Pd5B2 on an AlSb(001) substrate by ML-r2SCAN -> energy per unit interface area -0.03 J m-2
RhSn2 on an InGaAs2(110) substrate by ML-r2SCAN -> energy per unit interface area 0.77 J m-2